Machine-learning estimates, not calculations

{"formula": "film of I4/mmm WSi₂(001) on F-43m ZnSe(110)", "xc": "ML-r2SCAN+rVV10", "remark": "this method failed a lab check: work of separation", "ideal work of separation [J/m^2]": 0.95}
{"formula": "Fm-3m Al(100) on P-3m1 La2O2Se(0001)", "xc": "ML-r2SCAN+rVV10", "remark": "this method failed a lab check: work of separation", "ideal work of separation [J/m^2]": 0.96}